Machine-learning estimates, not calculations

The nearest-neighbour configuration of one N atom in place of a host O atom and an interstitial Hf atom in HfO2 (space group Pca21) was studied in ML-estimated HSE06, where its binding energy for all-neutral constituents equals 3.43 eV.

The Sb-on-Hf substitution as a nearest neighbour of Al on the Hf sublattice in HfZrO4 (space group Pc) (an ordered alloy) was studied in surrogate HSE06 (remark: shallow levels aren't counted), where its position of the +1/0 level above the VBM equals 0.87 eV.

Within ML-estimated HSE06, N at a site normally held by O and Fe at a site normally held by Hf on neighbouring sites in hafnon, HfSiO4 (remark: shallow levels aren't counted) is found to have a +4/+3 transition level relative to the CBM (downward) of 6.23 eV.

A single F interstitial directly beside an interstitial Cr atom in c-BN was studied in ML-estimated HSE06 (remark: shallow levels aren't counted), where its transition level above valence band (0/-1) equals 5.14 eV.

Within ML-estimated HSE06, N in place of one O atom next to Ti at an Y site in bixbyite Y2O3 is found to have a complex binding energy, N_O(+4) + Ti_Y(+1) → N_O–Ti_Y(+5) of -0.15 eV.

Hf on Si's site next to interstitial O in 4H-SiC (space group P63mc) was studied in ML-predicted HSE06 (remark: shallow levels aren't counted), where its transition level below conduction band (+1/0) equals 2.78 eV.

The Hf_Al-Ni_i complex in wurtzite AlN was studied in ML-predicted HSE06, where its Fermi-level-dependent binding energy at mid-gap equals 0.37 eV.

Within ML-HSE06, the H_i defect and interstitial Na on neighbouring sites in diamond cubic Si is found to have a fixed-charge binding energy (q = 0) of 1 eV.

Within ML-predicted HSE06, the Sc_Al-V_As complex in zinc-blende AlAs (space group F-43m) (remark: shallow levels aren't counted) is found to have a position of the -1/-2 level above the VBM of 2.07 eV.

Within ML-HSE06, a nearest-neighbor pair of Ca in place of one In atom and a Ca atom occupying an In site in bixbyite In2O3 (remark: shallow levels aren't counted) is found to have a +1/0 thermodynamic level below the CBM of 1.96 eV.

Vacancy-mediated Cl_N (V_N partner) in the +3 charge state in wurtzite GaN was studied in surrogate HSE06, where its kinetic barrier to long-range diffusion equals 4.05 eV.

The nearest-neighbour pair of one Na atom in place of a host Si atom and a single As atom replacing Si in α-quartz SiO2 was studied in ML-HSE06 (remark: shallow levels aren't counted), where its CBM-referenced depth of ε(0/-1) equals 5.18 eV.

Within ML-estimated HSE06, interstitial Ge atoms, q = -2 in rock-salt MgO is found to have a migration enthalpy of 1.29 eV.

Within ML-HSE06, a complex of an interstitial Zn atom and one Br atom in place of a host O atom at nearest-neighbour separation in wurtzite ZnO is found to have a pair binding energy at total charge +3 of -0.97 eV.

A complex of Zr on the Cu site and a vacancy on the O site in cuprite Cu2O was studied in ML-predicted HSE06, where its binding energy of the +1 complex equals 0.07 eV.

Within ML-estimated HSE06, the As_In-Ca_In pair in zinc-blende InP is found to have a binding energy associated with As_In(0) + Ca_In(-1) → As_In–Ca_In(-1) of 0.23 eV.

Within ML-HSE06, the Se_O-Zn_Ga complex in crystalline InGaZnO4, with Ga and Zn ordered in rows (remark: shallow levels aren't counted) is found to have a +5/+3 level relative to the VBM of 0.24 eV.

Within estimated r2SCAN, interstitially diffusing W carrying total charge +3 in germanium is found to have a diffusion barrier of 1.4 eV.

Within surrogate HSE06, Ba at a Si site paired with interstitial H in β-Si3N4 is found to have an equilibrium binding energy at mid-gap of 2.74 eV.

The Sn_Ca substitutional defect directly beside C occupying one F site in fluorite CaF2 was studied in surrogate HSE06, where its binding energy associated with C_F(-1) + Sn_Ca(+2) → C_F–Sn_Ca(+1) equals 3.95 eV.

The nearest-neighbour configuration of a single F atom replacing As and an extra H atom between lattice sites in zinc-blende BAs was studied in ML-HSE06, where its binding energy (positive if they attract) (F_As(0) + H_i(0) → F_As–H_i(0)) equals 2.58 eV.

Interstitially diffusing Pt [+2] in orthorhombic Si2N2O was studied in ML-r2SCAN, where its energy barrier for diffusion (excluding formation) equals 0.93 eV.

Sn_i^+4 in ZrSiO4 (zircon-type) was studied in estimated r2SCAN, where its migration barrier equals 1.23 eV.

A single Na interstitial adjacent to C occupying one Sr site in tetragonal SrTiO3 (space group I4/mcm) was studied in surrogate HSE06 (remark: shallow levels aren't counted), where its +3/+1 thermodynamic level (from VBM) equals 2.3 eV.